Machine-learning estimates, not calculations

When cubic AuZn(100) covered by marcasite-type NiSb<sub>2</sub>(101) is calculated with estimated r2SCAN+rVV10, the work of separation W<sub>sep</sub> is 1.88 J/m².

We ran estimated r2SCAN+rVV10 on Ce(001) on TiSi2(010) (C49 structure) (remark: this method has passed no lab check, and failed one on pairs that react) and found that its work of separation W<sub>sep</sub> is 2.74 J/m².

When Fm-3m Pt(100) on P-3m1 SrZn2As2(10-11) is calculated with estimated r2SCAN+rVV10 (remark: this method failed a lab check: work of separation), the work of separation W<sub>sep</sub> is 2.39 J/m².

We ran estimated r2SCAN+rVV10 on orthorhombic GeS(100) covered by β-BeO<sub>2</sub>H<sub>2</sub>(001) and found that its work of separation W<sub>sep</sub> is 0.33 J/m².

When P-4m2 AlGaAs2(100) [zincblende (110)] on P63mc PbI2(0001) [4H polytype] is calculated with estimated r2SCAN+rVV10, the work of separation W<sub>sep</sub> is 0.19 J/m².

We ran estimated r2SCAN+rVV10 on MAX-phase V<sub>2</sub>GaC(0001) covered by cubic SrTl(100) and found that its work of separation W<sub>sep</sub> is 2.66 J/m².

When Cu<sub>3</sub>Au(111)/RuO<sub>2</sub>(101) is calculated with estimated r2SCAN+rVV10 (remark: this method has passed no lab check, and failed one on pairs that react), the work of separation W<sub>sep</sub> is 1.88 J/m².

We ran estimated r2SCAN+rVV10 on Pm-3m YbHg(110) on Pm-3m SrHg(100) and found that its work of separation W<sub>sep</sub> is 1.58 J/m².

When L12 VIr<sub>3</sub>(111) covered by orthorhombic CaAg(010) is calculated with estimated r2SCAN+rVV10, the work of separation W<sub>sep</sub> is 2.67 J/m².

We ran estimated r2SCAN+rVV10 on defect chalcopyrite ZnIn<sub>2</sub>Te<sub>4</sub>(001) covered by rhombohedral Ca<sub>2</sub>PI(10-14) and found that its work of separation W<sub>sep</sub> is 0.77 J/m².

When P4/nmm ZrSiSe(001) on Pnnm Ti2Se(110) is calculated with estimated r2SCAN+rVV10, the work of separation W<sub>sep</sub> is 1.79 J/m².

When antiperovskite K<sub>3</sub>OI(100) covered by cubic GaP(100) is calculated with estimated r2SCAN+rVV10, the work of separation W<sub>sep</sub> is 1.96 J/m².